Machine-learning estimates, not calculations

baddeleyite-type hafnia, S_{O}–Beᵢ pair by surrogate HSE06 hybrid DFT (remark: shallow levels aren't counted) → (2+/0) defect level above the top of the valence band 4.26 eV